Q: What does ML-r²SCAN+rVV10 give for the cubic NaCl (100)/fcc Al (100) interface (remark: this method failed a lab check)?
A: The work of separation is 0.28 J/m².

Task: estimate the ML-r²SCAN+rVV10 result for the cubic GaP (110)/monoclinic AlWO$_4$ (20-1) interface (remark: this method failed a lab check).
Answer: work of separation 0.55 J/m²

Task: estimate the ML-r²SCAN+rVV10 result for the cubic BaO (100)/sulvanite-type Cu$_3$VSe$_4$ (100) interface (remark: this method failed a lab check).
Answer: work of separation 1.00 J/m²

Task: estimate the ML-r²SCAN+rVV10 result for the hexagonal MoN (10-10)/AlTe (0001) (P6$_3$/mmc) interface (remark: this method failed a lab check).
Answer: work of separation 0.56 J/m²

Task: estimate the ML-r²SCAN+rVV10 result for the tetragonal Mo$_5$Si$_3$ (101)/cubic ZnGa$_2$O$_4$ (110) interface, fit 3 (remark: this method failed a lab check).
Answer: work of separation 2.29 J/m²

Task: estimate the ML-r²SCAN+rVV10 result for the α-MoB (001)/Ruddlesden-Popper Ba$_2$ZrS$_4$ (001) interface (remark: this method failed a lab check).
Answer: work of separation 1.06 J/m²

Q: What does ML-r²SCAN+rVV10 give for Fm-3m KCl(110) on P42/nmc HfO2(101), fit 2 (remark: this method failed a lab check)?
A: The work of separation is 0.47 J/m².

Q: What does ML-r²SCAN+rVV10 give for R-3c IrF3(01-12) on Fm-3m MgS(100) (remark: this method failed a lab check)?
A: The work of separation is 1.55 J/m².

Q: What does ML-r²SCAN+rVV10 give for the cubic Ca (100)/cubic MnSe (100) interface (remark: this method failed a lab check)?
A: The work of separation is 1.22 J/m².

Task: estimate the ML-r²SCAN+rVV10 result for the cubic Rb$_2$SnCl$_6$ (110)/cubic HfO$_2$ (110) interface (remark: this method failed a lab check).
Answer: work of separation 0.44 J/m²

Task: estimate the ML-r²SCAN+rVV10 result for the tetragonal CuAl$_2$ (211)/cubic PbSe (100) interface (remark: this method failed a lab check).
Answer: work of separation 0.86 J/m²

Task: estimate the ML-r²SCAN+rVV10 result for the bcc Mo (110)/monoclinic BiVO$_4$ (110) interface (remark: this method failed a lab check).
Answer: work of separation 1.91 J/m²

Q: What does ML-r²SCAN+rVV10 give for the L12 Ni$_3$Si (100)/hexagonal BeO (11-20) interface (remark: this method failed a lab check)?
A: The work of separation is 1.29 J/m².

Q: What does ML-r²SCAN+rVV10 give for the monoclinic PbTi$_3$O$_7$ (100)/cubic CaSe (100) interface (remark: this method failed a lab check)?
A: The work of separation is 0.63 J/m².

Q: What does ML-r²SCAN+rVV10 give for the cubic Gd$_3$Ga$_5$O$_{12}$ (110)/trigonal AgScSe$_2$ (10-10) interface (remark: this method failed a lab check)?
A: The work of separation is 1.50 J/m².

Q: What does ML-r²SCAN+rVV10 give for I41md NbAs(001) on C2/c V2Se9(110) (remark: this method failed a lab check)?
A: The work of separation is 3.16 J/m².

Task: estimate the ML-r²SCAN+rVV10 result for the bcc Cr (111)/trigonal Pd$_3$P$_2$S$_8$ (0001) interface (remark: this method failed a lab check).
Answer: work of separation 2.44 J/m²

Task: estimate the ML-r²SCAN+rVV10 result for the bcc Cr (110)/tetragonal CaO$_2$ (001) interface (remark: this method failed a lab check).
Answer: work of separation 6.10 J/m²

Q: What does ML-r²SCAN+rVV10 give for Fm-3m Co2FeAl(110) on Cmce BaSiN2(010) (remark: this method failed a lab check)?
A: The work of separation is 0.71 J/m².

Q: What does ML-r²SCAN+rVV10 give for the fluorite-type PtIn$_2$ (110)/α-Cr$_2$O$_3$ (01-12) interface (remark: this method failed a lab check)?
A: The work of separation is 1.04 J/m².

Q: What does ML-r²SCAN+rVV10 give for the C49 ZrSi$_2$ (001)/cubic ZrO$_2$ (111) interface (remark: this method failed a lab check)?
A: The work of separation is 1.14 J/m².

Q: What does ML-r²SCAN+rVV10 give for the hexagonal Hf (10-11)/cubic ZrOS (110) interface (remark: this method failed a lab check)?
A: The work of separation is 2.61 J/m².

Q: What does ML-r²SCAN+rVV10 give for the half-Heusler NbFeSb (110)/orthorhombic Te$_2$SO$_7$ (110) interface (remark: this method failed a lab check)?
A: The work of separation is 1.56 J/m².

Task: estimate the ML-r²SCAN+rVV10 result for the tetragonal Bi$_2$OS$_2$ (001)/hexagonal perovskite Ba$_5$Nb$_4$O$_{15}$ (0001) interface (remark: this method failed a lab check).
Answer: work of separation 0.44 J/m²